crystal, space group, case, method, result
Cs3RbSn2O6, C2/m, -, ML-r²SCAN shifted to the HSE06 gap, direct absorption edge (α = 1 μm⁻¹) 4.01 eV
Al5Ga5Co2B12O36, P321, at 300 K, ML-r²SCAN, percentage of lattice thermal conductivity from wave-like tunnelling 4.8
Ni2Pd6Ag, I4/mmm, -, ML-r²SCAN, figure of merit ρ0λ 9.9 ×10⁻¹⁶ Ω m²
CaCu12Ag6, R-3m, -, ML-r²SCAN, figure of merit ρ0λ 13.0 ×10⁻¹⁶ Ω m²
RbCaTeI, R3m, -, ML-r²SCAN shifted to the HSE06 gap + SOC, theoretical maximum power conversion efficiency of a 0.5 μm thick solar cell from direct absorption 1.3 %
Li3AlAs2, Ibam, -, ML-r²SCAN, lattice vibrational free energy at 50 K 42.7 meV atom⁻¹
Cs4La3CeS8, R-3m, -, ML-HSE06, estimated minimum direct band gap with spin-orbit coupling 2.64 eV
KRbSbAsS4, Cc, -, ML-DD-r²SCANH with spin-orbit coupling, Eg^dir − Eg (DD-r2SCANH) 0.044 eV
Ti5Sn9Ir6Pt2, Cmcm, -, ML-r²SCAN, cell volume per atom 19.2 Å^3/atom
Na3VPtSe8, C2/c, -, ML-r²SCAN+rVV10 shifted to the HSE06 gap, index of refraction at 589 nm 3.23
ScZnPd16Pt4, I4/mmm, -, ML-r²SCAN, real dielectric function ε1(633 nm) -14.2
ScTa3Bi7O, R3m, -, ML-r²SCAN+rVV10, 633 nm reflectance 56.1 %